Pb(100) on top of PtO2(110); ML-r2SCAN+rVV10 (remark: this method failed a lab check); ideal work of separation 2.5 J m⁻²
cubic ZnS(110) on top of ScVO4(110); ML-r2SCAN+rVV10 (remark: this method failed a lab check); ideal work of separation 0.5 J m⁻²
Fm-3m ErSb(100) on Fm-3m RbI(100); ML-r2SCAN+rVV10 (remark: this method failed a lab check); ideal work of separation 0.4 J m⁻²
Ta(110) on top of KO(111); ML-r2SCAN+rVV10 (remark: this method failed a lab check); ideal work of separation 0.7 J m⁻²
NbGa3(112) on top of Pb3O4(100); ML-r2SCAN+rVV10 (remark: this method failed a lab check); ideal work of separation 1.9 J m⁻²
Hf(0001) on top of Cu3Sn(001); ML-r2SCAN+rVV10 (remark: this method failed a lab check); ideal work of separation 3.3 J m⁻²
P-3m1 CaMg2N2(0001) on P63/mmc MoS2(0001); ML-r2SCAN+rVV10 (remark: this method failed a lab check); ideal work of separation 0.6 J m⁻²
Ti(10-10) on top of WN(0001); ML-r2SCAN+rVV10 (remark: this method failed a lab check); ideal work of separation 6.6 J m⁻²
P63/mmc WB2(0001) on P-3m1 HfS2(0001); ML-r2SCAN+rVV10 (remark: this method failed a lab check); ideal work of separation 2.0 J m⁻²
TiSb2(101) on top of ZnSe(110); ML-r2SCAN+rVV10 (remark: this method failed a lab check); ideal work of separation 0.6 J m⁻²
Ba2In2O5(100) on top of NaRhO2(10-14); ML-r2SCAN+rVV10 (remark: this method failed a lab check); ideal work of separation 1.6 J m⁻²
LuNbO4(110) on top of Cu2O(110); ML-r2SCAN+rVV10 (remark: this method failed a lab check); ideal work of separation 1.7 J m⁻²
ZnCN2(110) on top of MgB2(10-11); ML-r2SCAN+rVV10 (remark: this method failed a lab check); ideal work of separation 1.3 J m⁻²
Fd-3m Ca2Ta2O7(100) on Im-3m W(100); ML-r2SCAN+rVV10 (remark: this method failed a lab check); ideal work of separation 2.4 J m⁻²
MgTiO3(0001) on top of YAlO3(001); ML-r2SCAN+rVV10 (remark: this method failed a lab check); ideal work of separation 1.5 J m⁻²
Fm-3m Pt(111) on R-3m RbLuO2(0001); ML-r2SCAN+rVV10 (remark: this method failed a lab check); ideal work of separation 0.7 J m⁻²